According to ML-DFT-r2SCAN, Lu2 O5 Sr2 in P-1 has an estimated minimum direct band gap of 3.69 eV.
According to ML-r²SCAN+U, Ca2 Na3 O6 W1 in C2/m has an estimated minimum direct band gap of 1.84 eV.
According to ML-r²SCAN+rVV10, Ca2 Ga1 S5 Sb1 in Pnma has an estimated minimum direct band gap of 2.32 eV.
At the ML-DFT-HSE06 level, Bi1 Br6 K1 Pb1 in P-31c shows an estimated minimum direct band gap of 3.99 eV.
At the ML-DFT-r2SCAN level, MnGeTe in Pca21 shows an estimated minimum direct band gap of 0.50 eV.
According to ML-DFT-HSE06, Al2 Be1 Ce1 N4 in P2_1 has an estimated minimum direct band gap of 2.63 eV.
According to ML-DFT-r2SCAN, As2 Ca1 O8 Ru1 in C2/m has an estimated minimum direct band gap of 0.69 eV.
According to ML-DFT-r2SCAN, Cs3 O8 Tm1 V2 in P-3m1 (remark: 4f levels left out) has an estimated minimum direct band gap of 3.94 eV.